Estimates for ideal, clean interfaces

P4/mmm NbIr(101) on P6/mmm NbAu2(10-11) by surrogate r2SCAN+rVV10 -> work per unit area to separate the interface into two free surfaces 4 J/m²
Fm-3m Ni(111) on Fd-3m LaPt2(111) by surrogate r2SCAN+rVV10 -> work per unit area to separate the interface into two free surfaces 3.25 J/m²
rhombohedral RbTbSe2(0001)/rhombohedral potassium lanthanum sulfide (0001) junction by surrogate r2SCAN+rVV10 -> work per unit area to separate the interface into two free surfaces 1.19 J/m²
Pm-3m SrHg(100) on Fd-3m LaPt2(100) by surrogate r2SCAN+rVV10 -> work per unit area to separate the interface into two free surfaces 1.99 J/m²
cubic lithium(100)/tetragonal hafnium oxide (100) junction by surrogate r2SCAN+rVV10 (remark: this method failed a lab check: work of separation) -> work per unit area to separate the interface into two free surfaces 1.52 J/m²
cubic copper(111)/cubic LaPd3(111) junction by surrogate r2SCAN+rVV10 -> work per unit area to separate the interface into two free surfaces 2.79 J/m²
tetragonal zinc tin phosphide (101)/cubic germanium(110) junction by surrogate r2SCAN+rVV10 -> work per unit area to separate the interface into two free surfaces 1.52 J/m²
cubic lead telluride (100)/tetragonal CdZnTe2(100) [zincblende (110)] junction by surrogate r2SCAN+rVV10 -> work per unit area to separate the interface into two free surfaces 0.29 J/m²
sodium(110) bonded to YLF(101) (scheelite structure) by surrogate r2SCAN+rVV10 (remark: this method failed a lab check: a work of adhesion's change between two substrates) -> reversible work per unit area to separate the interface into two free surfaces 0.43 J/m²
R-3m RbTmO2(10-14) on R-3m MgAl2Se4(0001) by surrogate r2SCAN+rVV10 -> work per unit area to separate the interface into two free surfaces 0.31 J/m²
monoclinic niobium ditelluride (20-1)/hexagonal magnesium(10-11) junction by surrogate r2SCAN+rVV10 -> work per unit area to separate the interface into two free surfaces 0.98 J/m²
rhenium(0001) bonded to potassium chloride (110) (rock salt structure) by surrogate r2SCAN+rVV10 (remark: this method failed a lab check: a work of adhesion's change between two substrates) -> reversible work per unit area to separate the interface into two free surfaces 0.45 J/m²
cubic iridium(100)/trigonal calcium metaantimonate (10-11) junction by surrogate r2SCAN+rVV10 (remark: this method failed a lab check: work of separation) -> work per unit area to separate the interface into two free surfaces 2 J/m²
Pm-3m NbIr3(111) on Pm-3n V3Si(100) by surrogate r2SCAN+rVV10 -> work per unit area to separate the interface into two free surfaces 5.37 J/m²
cubic gallium antimonide (110)/rhombohedral gallium germanium telluride (0001) junction by surrogate r2SCAN+rVV10 -> work per unit area to separate the interface into two free surfaces 0.19 J/m²
cubic lead(110)/orthorhombic Ag2BaSnS4(001) junction by surrogate r2SCAN+rVV10 (remark: this method failed a lab check: work of separation) -> work per unit area to separate the interface into two free surfaces 0.47 J/m²
orthorhombic platinum digermanide (110)/orthorhombic bismuth indate (010) junction by surrogate r2SCAN+rVV10 (remark: this method failed a lab check: work of separation) -> work per unit area to separate the interface into two free surfaces 1.28 J/m²
tetragonal FeNi(001)/trigonal hafnium ditelluride (0001) junction by surrogate r2SCAN+rVV10 -> work per unit area to separate the interface into two free surfaces 0.81 J/m²
cubic vanadium(100)/hexagonal hafnium(10-10) junction by surrogate r2SCAN+rVV10 -> work per unit area to separate the interface into two free surfaces 3.96 J/m²
cubic HoMg(100)/hexagonal hafnium(0001) junction by surrogate r2SCAN+rVV10 -> work per unit area to separate the interface into two free surfaces 2.69 J/m²
Pnma SrHfO3(010) on Pnma Sb2Se3(100) by surrogate r2SCAN+rVV10 -> work per unit area to separate the interface into two free surfaces 0.5 J/m²
cubic NdCd(111)/tetragonal tungsten disilicide (001) junction by surrogate r2SCAN+rVV10 -> work per unit area to separate the interface into two free surfaces 2.84 J/m²
cubic NbRh3(111)/hexagonal Nb2AlC(0001) junction by surrogate r2SCAN+rVV10 -> work per unit area to separate the interface into two free surfaces 5.47 J/m²
tetragonal magnesium germanium arsenide (100)/tetragonal cadmium germanium arsenide (100) junction by surrogate r2SCAN+rVV10 -> work per unit area to separate the interface into two free surfaces 1.11 J/m²